Estimates, from a fitted model

As discussed, the ML-estimated E_g of Cd<sub>0.98</sub>Zn<sub>0.02</sub>Te is 1.36 eV. As discussed, the ML-estimated refraction index of K3Mn3Ga3Sn2F22 is 1.5.